Neural-network predictions:

With ML-r²SCAN, we obtain for VCoSi on N-terminated diamond(001) an interfacial energy of 3.30 J/m². Calculations on Y₂Sc₄Al₃C₃ (C2/c) with ML-r²SCAN yield a ħω_p of 2.23 eV. With ML-r²SCAN, we obtain for CoAl₃O₆ (R32) a bulk elastic modulus of 264 GPa. Calculations on ordered Cu₄Se₁.₅S₁.₅(101̄4) (R3̄m) with ML-r2SCAN+rVV10 yield a workfunction of 5.49 eV. Calculations on AgMg(110) deposited on NbSi₂(0001) with ML-r2SCAN+rVV10 (remark: this method failed a lab check) yield an interfacial work of separation of 2.28 J/m². With ML-HSE, we obtain for the oxygen vacancy in zinc metatitanate (R3c) (remark: further charges may be stable) an ε(+/0) − Ev of 3.58 eV. Calculations on Ba₅Ac₅Bi₆O₂(202̄1) (P3) with ML-r²SCAN yield a workfunction of 2.64 eV. With ML-HSE06 on a learned potential's paths, we obtain for Ni migration by the vacancy mechanism in Ni2GeO4 (Pnma) (charge: 2, path: the easiest) an E_mig of 0.88 eV. With ML-r2SCAN+rVV10, we obtain for CaMgGa₂(110) (I4̄2d) a workfunction of 3.64 eV. With ML-r²SCAN, we obtain for a neutral Al vacancy in CdAl2 (Fd-3m) (Al-rich) an E_form of 0.41 eV. Calculations on a P6₃mc GaN(101̄0)/Fm3̄m PbTe(100) junction with ML-r2SCAN+rVV10 with HSE06 band edges yield a barrier height for holes going from GaN to PbTe of -1.47 eV. Calculations on Ti₂NS₂ (P3̄m1) with ML-rev-vdW-DF2 yield a predicted band gap Eg of 0.00 eV. With ML-r²SCAN, we obtain for Hf₃Si₂Pt₉Pb₄ (C2/c) a predicted band gap Eg of 0.00 eV. With ML-HSE, we obtain for hafnium molybdate(110) (Pmn2₁) (from the bulk band edges) an ionization potential (IP) of 10.48 eV. With ML-r2SCAN+rVV10 with HSE06 band edges, we obtain for Ni(001) deposited on SnO(001) a barrier height ΦBn of -0.11 eV. Calculations on P63mc GaN(11-20) on R3m BaTiO3(11-20) with ML-r2SCAN+rVV10 (remark: this method failed a lab check) yield an interfacial work of separation of 1.29 J/m².